Estimated by a model fitted to DFT

When I4_1/amd GdVO4 (110) grown on Pnma Sr2Ge (100) is calculated with estimated r2SCAN+rVV10, the work of separation is 1.1 J/m².
When Pm-3m Ba3SnO (110) grown on Pnma YAlO3 (001) is calculated with estimated r2SCAN+rVV10 (remark: this method failed a lab check: work of separation), the work of separation is 0.71 J/m².
When KCl (001) covered by Pt (111) is calculated with estimated r2SCAN+rVV10 (remark: this method failed a lab check: a work of adhesion's change between two substrates), the work of separation is 0.52 J/m².
We ran estimated r2SCAN+rVV10 on Fm-3m Rb2S(110) on Fd-3m ZnAl2O4(110) and found that its work of separation is 1.04 J/m².
When Im-3m Ta(110) on F-43m InP(100) is calculated with estimated r2SCAN+rVV10 (remark: this method failed a lab check: work of separation), the work of separation is 3.33 J/m².
When P6_3/mmc PtSb (10-10) grown on Fm-3m Co2FeAl (110) is calculated with estimated r2SCAN+rVV10, the work of separation is 2.67 J/m².
When Cmc2_1 WP2 (111) grown on Fm-3m Rh (100) is calculated with estimated r2SCAN+rVV10, the work of separation is 4.09 J/m².
We ran estimated r2SCAN+rVV10 on Pm-3m MgAu (110) grown on P-4m2 CdZnTe2 (001) [zincblende (100)] (remark: this method failed a lab check: work of separation) and found that its work of separation is 0.8 J/m².
We ran estimated r2SCAN+rVV10 on I4/m Nb4N5 (001) grown on Cmmm CdUO4 (010) (remark: this method failed a lab check: work of separation) and found that its work of separation is 1.93 J/m².
When Pnnm PtGe2(110) on R-3m RbTbS2(10-14) is calculated with estimated r2SCAN+rVV10 (remark: this method failed a lab check: work of separation), the work of separation is 0.67 J/m².
When I4/mmm WSi2 (110) grown on Fm-3m ZrN (100) is calculated with estimated r2SCAN+rVV10, the work of separation is 2.5 J/m².
When Pnnm OsP2 (010) grown on Pmn2_1 Cu2ZnSiS4 (110) is calculated with estimated r2SCAN+rVV10, the work of separation is 0.91 J/m².
We ran estimated r2SCAN+rVV10 on Pnma NiGe(101) on P-6m2 LiPd(10-10) and found that its work of separation is 3.02 J/m².
When Fm-3m ThGe(100) on R-3m LiRhO2(0001) is calculated with estimated r2SCAN+rVV10 (remark: this method failed a lab check: work of separation), the work of separation is 0.57 J/m².
We ran estimated r2SCAN+rVV10 on Pm-3m SrTl (100) grown on Fm-3m Pd (110) and found that its work of separation is 3.47 J/m².
When P6_3/mmc V2GaC (0001) grown on I-42d CuAlTe2 (001) is calculated with estimated r2SCAN+rVV10 (remark: this method failed a lab check: work of separation), the work of separation is 2.62 J/m².